Ta₅N₆ [P6₃/mcm] was studied in ML-r2SCAN, where its colour CIELAB (L*) equals 75.5.

Ca₂BAsPt₂Au₂ [Pmmm] was studied in ML-r2SCAN, where its highest phonon frequency equals 687 cm-1.